Compound  Space group  Functional  Predicted least direct gap [eV]
LiTi3Ag3O8  Amm2  ML-r2SCAN+U  2.1
Ag2InAlSe4  I-4  ML-HSE06+D3  1.7
Y2Sn2O5S2  I4/mmm  ML-hybrid DFT (HSE06)  2.3
Sc₂TiAl₃Te₂O₁₃  Pm  ML-r2SCAN+U  1.5
C6H8Na2O11Te2  P-1  ML-r2SCAN+rVV10  3.3
C6H5F3OS  P21  ML-hybrid DFT (HSE06)  4.8
Pd₂Ce₅O₁₂  Cmmm  ML-DFT (r2SCAN)  0.8
Hg₂EuSbO₆  Fm3̄m  ML-DFT (r2SCAN)  0.3
Cd3O2(SO4)  P-1  ML-r2SCAN+rVV10  2.1
Sc₃CH₃F₈  Cm  ML-DFT (r2SCAN)  3.9
AgAl₃As₂Te₂  C2  ML-r2SCAN+rVV10  1.4
BiMgTe2Br  R3m  ML-hybrid DFT (HSE06)  1.8
C₁₆H₂₀BrNO₂  P1̄  ML-r2SCAN+rVV10  3.4
Sr₃Se₂O  Immm  ML-hybrid DFT (HSE06)  3.3
C₁₉H₁₅NOS₂  P2₁  ML-hybrid DFT (HSE06)  3.7
C4H8N10O2  P-1  ML-hybrid DFT (HSE06)  3.4